Estimated by a model fitted to DFT

Calculations on a film of WC-type ZrTe(10-10) on tetragonal Zr2Ni(101) with ML-estimated r2SCAN+rVV10 yield a work of interfacial separation of 1.63 J/m^2.

Calculations on Pm-3m FeRh(100) on Fm-3m Cu(110) with ML-estimated r2SCAN+rVV10 yield a work of interfacial separation of 3.53 J/m^2.

With ML-estimated r2SCAN+rVV10, we obtain for a film of hexagonal Zr(10-10) on hexagonal WC(10-11) a work of interfacial separation of 4.64 J/m^2.

With ML-estimated r2SCAN+rVV10, we obtain for a film of H-phase Ti2AlN(0001) on orthorhombic SrH2(100) (remark: this method failed a lab check: work of separation) a work of interfacial separation of 2.17 J/m^2.

With ML-estimated r2SCAN+rVV10, we obtain for a film of orthorhombic LaRh(010) on tetragonal Zr3Te(100) a work of interfacial separation of 2.05 J/m^2.

With ML-estimated r2SCAN+rVV10, we obtain for R-3m Bi4Se3(0001) on Pnma GeSe(001) (remark: this method failed a lab check: work of separation) a work of interfacial separation of 0.32 J/m^2.

Calculations on a film of cubic LuRh2(110) on cubic Cs2PtCl6(110) with ML-estimated r2SCAN+rVV10 (remark: this method failed a lab check: work of separation) yield a work of interfacial separation of 1.78 J/m^2.

Calculations on a film of cubic HfRu(110) on rhombohedral LaAlO3(01-12) with ML-estimated r2SCAN+rVV10 (remark: this method failed a lab check: work of separation) yield a work of interfacial separation of 1.79 J/m^2.